Machine-learning estimates, not calculations

Q: What does estimated hybrid DFT (HSE06) give for the (Cu_i–Br_O) defect complex in bixbyite In2O3?
A: The complex binding energy for neutral defects (positive means attraction) is -0.13 eV.

Q: What does ML-predicted hybrid DFT (HSE06) give for the (K_i–C_O) defect complex in baddeleyite-type HfO2?
A: The complex binding energy for (C_O-K_i)^+2 formed from C_O^+1 + K_i^+1 (positive means attraction) is 0.11 eV.

Task: estimate the ML-predicted hybrid DFT (HSE06) result for vacancy-assisted diffusion of substitutional bromine on arsenic sites in aluminum arsenide AlAs (F-43m) (zinc-blende, 3+ charge state).
Answer: migration barrier 2.47 eV

Q: What does ML-estimated hybrid DFT (HSE06) give for interstitial Cr next to interstitial Cu in β-Ga2O3 (C2/m)?
A: The complex binding energy for neutral defects (positive means attraction) is 0.6 eV.

Task: estimate the ML-estimated hybrid DFT (HSE06) result for Sn on Sc's site next to a vacancy of Sc in cubic Sc2O3 (Ia-3) (remark: shallow levels aren't counted).
Answer: charge-state transition level (-4/-2) referenced to the VBM 5 eV

Task: estimate the ML-hybrid DFT (HSE06) result for the (Si_Ga–Cd_Ga) defect complex in GaInO4Zn (P2/m) (ordered alloy).
Answer: complex binding energy for (Cd_Ga-Si_Ga)^+1 formed from Cd_Ga^0 + Si_Ga^+1 (positive means attraction) 0.32 eV

Q: What does estimated hybrid DFT (HSE06) give for the (Y_Ge–Ti_Ge) defect complex in alpha-quartz GeO2 (P3121)?
A: The complex binding energy for n-type limit, E_F = E_c (positive means attraction) is 0.14 eV.

Task: estimate the surrogate hybrid DFT (HSE06) result for the (C_O–As_O) defect complex in quartz (O2Si) (P3221).
Answer: complex binding energy for neutral defects (positive means attraction) 2.96 eV